Machine-learning estimates, not calculations

surrogate HSE06 run on monoclinic HfO2 (P21/c), first-neighbour pair formed by Ag occupying one Hf site and a vacant Hf site finished: association energy for Ag_Hf(-3) + v_Hf(-4) → Ag_Hf–v_Hf(-7) = -1.51 eV
ML-estimated HSE06 run on zinc-blende GaP (F-43m), Cl_P-F_i pair (remark: shallow levels aren't counted) finished: energy of the +1/0 transition below the conduction band bottom = 0.4 eV
ML-estimated HSE06 run on zinc-blende AlAs, Co atom at an interstitial site with charge +1 finished: long-range migration barrier = 0.66 eV
ML-HSE06 run on 4H-SiC, K_Si-H_i complex finished: defect-pair binding energy for K_Si(-2) + H_i(+1) → K_Si–H_i(-1) = 2.85 eV
ML-estimated HSE06 run on alpha-GaN, single Ga vacancy immediately neighbouring a vacancy left by a missing Ga atom finished: association energy for v_Ga(-1) + v_Ga(0) → v_Ga–v_Ga(-1) = 1.04 eV
estimated HSE06 run on MgO (Fm-3m), first-neighbour pair formed by one N atom in place of a host O atom and substitutional In on the Mg site (remark: shallow levels aren't counted) finished: transition level below conduction band (+1/0) = 4.94 eV
ML-HSE06 run on Hf0.5Zr0.5O2 in hafnia's polar orthorhombic form, with Hf and Zr in alternate (001) planes, Ti at a Hf site beside Te at an O site finished: binding energy (positive if they attract) (Te_O(+6) + Ti_Hf(0) → Te_O–Ti_Hf(+6)) = 1.55 eV
ML-estimated HSE06 run on ZrSiO4 (I41/amd), Zn at a site normally held by Si and the Na interstitial side by side finished: binding energy (positive if they attract) (Fermi level at the valence band's top) = 0.07 eV
ML-estimated HSE06 run on silicon, nearest-neighbor pair of a N interstitial and a Zn_Si substitution finished: binding energy of the neutral pair = 1.73 eV
estimated HSE06 run on monoclinic ZrO2, Mo_Zr with a neighbouring V_Zr with charge -2 finished: long-range migration barrier = 3.13 eV
estimated HSE06 run on cubic GaAs, complex of As on the Ga site and substitutional Ni on the Ga sublattice finished: fixed-charge binding energy for As_Ga(+2) + Ni_Ga(-1) → As_Ga–Ni_Ga(+1) = 0.5 eV
ML-predicted HSE06 run on InGaZnO4 (P2/m), vacancy of Zn next to interstitial O, an ordered alloy finished: energy lowering upon pairing, v_Zn(-1) + O_i(0) → v_Zn–O_i(-1) = 1.63 eV